Estimates, from a fitted model

For each compound: ML-estimated Debye temperature [kelvin]; ML-estimated thermal conductivity κ [W/(cm K)]; ML-estimated highest optical mode frequency [cm⁻¹]; ML-estimated formation enthalpy [eV/atom]
TiNb2Sb4 = 291, 0.0487, 288, -0.46
ZnAgC2F11 = 219, 0.0085, 1333, -2.0
Si4Se3N6O10 = 329, 0.0378, 1444, -1.3
K11Ga6Bi9 = 145, 0.0110, 204, -0.41
DyMg2As2 = 330, 0.0410, 277, -1.1
Hf0.63Ta0.37 (P63/mmc) = 159, 0.142, 173, -0.06
EuCoAsO = 279, 0.065, 454, -1.7
Cr0.58Rh0.3312Ni0.0288S2 = 360, 0.068, 430, -0.66